Machine-learning estimates, not calculations

## cubic BaSnO3 (110)/hexagonal InGaO3 (0001) interface
ML-estimated r2SCAN+rVV10 results
work of separation: 1.91 J/m²

## NaCl-type ThP (100)/cubic LaPt2 (100) interface
ML-estimated r2SCAN+rVV10 results
work of separation: 2.15 J/m²

## cubic TmAu (111)/hexagonal MoP (10-11) interface
ML-estimated r2SCAN+rVV10 results
work of separation: 3.03 J/m²

## enargite-type Cu3PSe4 (110)/wurtzite-stannite Cu2HgSiS4 (110) interface
ML-estimated r2SCAN+rVV10 results
work of separation: 0.74 J/m²

## Pm-3m SrZrO3(110) on Pa-3 MgTe2(110)
ML-estimated r2SCAN+rVV10 results
work of separation: 0.92 J/m²

## Cu(001) on Si-ended Mo3Si(110) (A15 structure)
ML-estimated r2SCAN+rVV10 results
remark: this method has passed no lab check, and failed one on pairs that react
work of separation: 3.42 J/m²

## orthorhombic CaAg (010)/cubic Laves phase ScNi2 (110) interface
ML-estimated r2SCAN+rVV10 results
work of separation: 2.15 J/m²

## Fm-3m Cu(110) on Fm-3m Na2Te(110)
ML-estimated r2SCAN+rVV10 results
remark: this method failed a lab check: work of separation
work of separation: 1.07 J/m²

## Cmcm FeAl6(001) on Pnnm NiSb2(010)
ML-estimated r2SCAN+rVV10 results
work of separation: 1.78 J/m²

## cubic ZrIr3 (100)/face-centered cubic Pb (110) interface
ML-estimated r2SCAN+rVV10 results
work of separation: 3.08 J/m²

## NaCl-type ThP (100)/orthorhombic Y3Ge4 (001) interface
ML-estimated r2SCAN+rVV10 results
work of separation: 1.34 J/m²

## I4/mmm La2BiO2(103) on F-43m CuI(110)
ML-estimated r2SCAN+rVV10 results
remark: this method failed a lab check: work of separation
work of separation: 0.57 J/m²

## Pm-3m ScAl3(111) on P-3m1 PtSe2(0001)
ML-estimated r2SCAN+rVV10 results
work of separation: 0.96 J/m²

## hexagonal Ti3Se4 (10-10)/tetragonal TiGa3 (112) interface
ML-estimated r2SCAN+rVV10 results
work of separation: 1.54 J/m²

## cubic AuZn (100)/FeSi-type PdGa (100) interface
ML-estimated r2SCAN+rVV10 results
work of separation: 2.36 J/m²

## hexagonal AlN (11-20)/monoclinic Nb2O5 (100) interface
ML-estimated r2SCAN+rVV10 results
work of separation: 2.5 J/m²

## Mg(0001) on SrHfO3(001) (orthorhombic perovskite structure)
ML-estimated r2SCAN+rVV10 results
remark: this method failed a lab check: a work of adhesion's change between two substrates
work of separation: 0.93 J/m²

## P41212 Ti5Si4(101) on Cmce P(010)
ML-estimated r2SCAN+rVV10 results
remark: this method failed a lab check: work of separation
work of separation: 1.99 J/m²

## ζ-Fe2N-type W2C (111)/cubic Rb2PtCl6 (100) interface
ML-estimated r2SCAN+rVV10 results
remark: this method failed a lab check: work of separation
work of separation: 1.12 J/m²

## cubic PrH2 (111)/tetragonal AgInS2 (101) interface
ML-estimated r2SCAN+rVV10 results
remark: this method failed a lab check: work of separation
work of separation: 1.48 J/m²

## TaN (10-10) [P-62m]/cubic RuAl (100) interface
ML-estimated r2SCAN+rVV10 results
work of separation: 5.67 J/m²

## tetragonal CoPt (101)/monoclinic TaSe3 (10-1) interface
ML-estimated r2SCAN+rVV10 results
work of separation: 0.88 J/m²

## hexagonal AuSn (0001)/TiSi2 (010) [Fddd] interface
ML-estimated r2SCAN+rVV10 results
work of separation: 2.34 J/m²

## orthorhombic CuTe (001)/hexagonal CaAgAs (10-10) interface
ML-estimated r2SCAN+rVV10 results
remark: this method failed a lab check: work of separation
work of separation: 0.72 J/m²

## hexagonal close-packed Lu (10-10)/trigonal CaZn2P2 (0001) interface
ML-estimated r2SCAN+rVV10 results
remark: this method failed a lab check: work of separation
work of separation: 2.35 J/m²

## rhombohedral perovskite LaCuO3 (11-20)/cubic Laves phase LuIr2 (110) interface
ML-estimated r2SCAN+rVV10 results
work of separation: 4.82 J/m²

## Fd-3m Mg2GeO4(111) on R-3m RbTmO2(0001)
ML-estimated r2SCAN+rVV10 results
work of separation: 0.71 J/m²

## CsCl-type ErMg (100)/cubic Mo3Si (100) interface
ML-estimated r2SCAN+rVV10 results
work of separation: 3.35 J/m²

## orthorhombic SrSn (111)/α-Ta (110) interface
ML-estimated r2SCAN+rVV10 results
work of separation: 2.14 J/m²

## Cmcm Zr3AlN(010) on P-3m1 Mg3Sb2(10-11)
ML-estimated r2SCAN+rVV10 results
remark: this method failed a lab check: work of separation
work of separation: 2.18 J/m²

## hexagonal Mg (0001)/ε-ZnO2H2 (010) interface
ML-estimated r2SCAN+rVV10 results
remark: this method failed a lab check: work of separation
work of separation: 1.33 J/m²

## P63mc AlN(11-20) on P3121 GaPO4(10-10)
ML-estimated r2SCAN+rVV10 results
work of separation: 1.43 J/m²